## C<sub>20</sub>H<sub>32</sub>Cl<sub>9</sub>In<sub>3</sub>P<sub>4</sub> in P1, no. 1
ML-r2SCAN+rVV10 results
bulk over shear modulus: 2.26

## Zn<sub>2</sub>GeAs<sub>4</sub> in Pnma, no. 62
ML-r²SCAN results
bulk over shear modulus: 1.80

## C<sub>6</sub>H<sub>12</sub>O<sub>4</sub>Br in P2<sub>1</sub>, no. 4
ML-r2SCAN+rVV10 results
bulk over shear modulus: 1.97

## dilead trioxide (Pb<sub>2</sub>O<sub>3</sub>) in Cmcm, no. 63
ML-r2SCAN+rVV10 results
bulk over shear modulus: 2.35

## TaHf<sub>3</sub>C<sub>3</sub> in Cmcm, no. 63
ML-r²SCAN results
bulk over shear modulus: 1.52

## CaZnGeF6 in P312
ML-r²SCAN results
bulk over shear modulus: 3.79

## ordered Mg<sub>0.5</sub>Zn<sub>0.5</sub> in P4/mmm, no. 123
ML-r²SCAN results
bulk over shear modulus: 2.54

## ReCu<sub>2</sub>Co<sub>2</sub>Ca in F-43m, no. 216
ML-r²SCAN results
bulk over shear modulus: 2.57